Estimates for ideal, clean interfaces

1. LaMg(110)/cobalt monosilicide (100) stack: ML-estimated r2SCAN+rVV10 work of interfacial separation 2.8 J/m2
2. Ru4Si3(001)/YCo5(10-10) stack: ML-estimated r2SCAN+rVV10 work of interfacial separation 4.5 J/m2
3. Pt3Ge(101)/SrMg2Sb2(0001) stack: ML-estimated r2SCAN+rVV10 (remark: this method failed a lab check: work of separation) work of interfacial separation 1.8 J/m2
4. cesium auride (110)/lead sulfide (110) stack: ML-estimated r2SCAN+rVV10 work of interfacial separation 0.7 J/m2
5. LuIr2(111)/palladium(100) stack: ML-estimated r2SCAN+rVV10 work of interfacial separation 4.5 J/m2
6. P6/mmm AlB2(10-11) on Pnma SrZnO2(001): ML-estimated r2SCAN+rVV10 (remark: this method failed a lab check: work of separation) work of interfacial separation 1.6 J/m2
7. Fm-3m HfB12(111) on P6/mmm CoSn(0001): ML-estimated r2SCAN+rVV10 work of interfacial separation 5.5 J/m2
8. magnesium diboride (0001)/zirconium(0001) stack: ML-estimated r2SCAN+rVV10 work of interfacial separation 7 J/m2
9. trichromium silicide (111)/Sb2Te(0001) stack: ML-estimated r2SCAN+rVV10 work of interfacial separation 2.6 J/m2
10. Li(110) on MgO(110) (rock salt structure): ML-estimated r2SCAN+rVV10 (remark: this method failed a lab check: a work of adhesion's change between two substrates) work of separation (WoS) 1.9 J/m2
11. P4/mmm TiAl(101) on Pm-3m HoRh(111): ML-estimated r2SCAN+rVV10 work of interfacial separation 3.5 J/m2
12. FeCo(110)/tantalum hemicarbide (10-10) stack: ML-estimated r2SCAN+rVV10 work of interfacial separation 5.2 J/m2
13. Pm-3m TmTl(111) on P6/mmm AlB2(0001): ML-estimated r2SCAN+rVV10 work of interfacial separation 2.8 J/m2
14. Fm-3m YSe(100) on P21/m HfSe3(001): ML-estimated r2SCAN+rVV10 (remark: this method failed a lab check: work of separation) work of interfacial separation 1.5 J/m2
15. YPd3(111)/silver(100) stack: ML-estimated r2SCAN+rVV10 work of interfacial separation 2.5 J/m2
16. Cu2SnTe3(010)/RbSmSe2(0001) stack: ML-estimated r2SCAN+rVV10 (remark: this method failed a lab check: work of separation) work of interfacial separation 0.3 J/m2